Surrogate-model predictions

With estimated HSE06, we obtain for Pd on C's site next to interstitial O in 4H-SiC in P63mc a complex binding energy for Pd_{C}^-1 + O_{i}^-2 -> (Pd_{C}-O_{i})^-3 (positive if bound) of 0.29 eV.
With ML-HSE06, we obtain for the Co_{i}-Ti_{Hf} complex in baddeleyite-type HfO2 a complex binding energy for Ti_{Hf}^0 + Co_{i}^+1 -> (Ti_{Hf}-Co_{i})^+1 (positive if bound) of 0.37 eV.